Output of a DFT surrogate for possibly hypothetical materials (not calculations).

Task: estimate the ML-r²SCAN+rVV10 result for (F3O)BO3 in Pna2_1.
Answer: mean electron mass 16 m_e

Task: estimate the ML-r²SCAN+rVV10 result for the rubidium cesium mercury chloride RbCsHgCl4 in C2/m.
Answer: mean electron mass 0.7 m_e

Task: estimate the ML-r²SCAN+rVV10 result for Ba8AuBi5 intermetallic in I-4.
Answer: mean electron mass 1.9 m_e

Task: estimate the ML-DFT (r2SCAN) result for Rb3InGe2O7 in C2/c.
Answer: mean electron mass 0.4 m_e

Task: estimate the ML-r²SCAN+rVV10 result for Li2GeSeS2 in Cmc2_1.
Answer: mean electron mass 0.8 m_e

Q: What does ML-r²SCAN, over all directions give for YBiS3 in P21/m?
A: The mean electron mass is 0.7 m_e.

Q: What does ML-DFT (r2SCAN) give for AgScPbSe2F in Cmcm?
A: The mean electron mass is 0.8 m_e.

Q: What does ML-DFT (r2SCAN) give for DyBi2O4I in P312?
A: The mean electron mass is 0.3 m_e.

Task: estimate the ML-r²SCAN, over all directions result for the strontium samarium bismuth oxide SrSmBiO4 in Pna2_1.
Answer: mean electron mass 1.1 m_e

Task: estimate the ML-r²SCAN+rVV10 result for CuC2NH2Br in P-1.
Answer: mean electron mass 4 m_e

Q: What does ML-r²SCAN+rVV10 give for ThOS in R-3m?
A: The mean electron mass is 1.0 m_e.

Task: estimate the ML-r²SCAN+rVV10 result for YDyOS2 in P4/nmm.
Answer: mean electron mass 0.4 m_e

Q: What does ML-HSE06 with spin-orbit coupling where it matters, over all directions give for the magnesium zinc telluride Mg2ZnTe3 in I-4m2?
A: The mean electron mass is 0.19 m_e.

Q: What does ML-r²SCAN+rVV10 give for the molybdenum selenide MoSe3 in C2?
A: The mean electron mass is 0.8 m_e.

Task: estimate the ML-r²SCAN+rVV10 result for the barium magnesium bismuth antimonide BaMg2BiSb in P3m1.
Answer: mean electron mass 0.4 m_e

Q: What does ML-r²SCAN+rVV10 give for Rb4Tl2PtBr5F4 in C2/c?
A: The mean electron mass is 7 m_e.